Compound & Space group & Method & Result \\
\hline
Cs$_2$YNpSe$_4$ & P2/m, no. 10 & ML-r2SCAN+rVV10 shifted to the HSE06 gap & refractive index n (λ → ∞) 2.3 \\
MgRhIrGe & F$\bar{4}$3m, no. 216 & ML-r²SCAN & transport spin polarization P$_t$ 18 % \\
CaY$_2$Pd$_3$ & P4/mmm, no. 123 & ML-r²SCAN & interband imaginary permittivity ε″ at 5 eV 8.5 \\
Li2FeNi3TeMo4 & P3 & ML-r²SCAN & SOC-corrected formation energy 0.0 eV/atom \\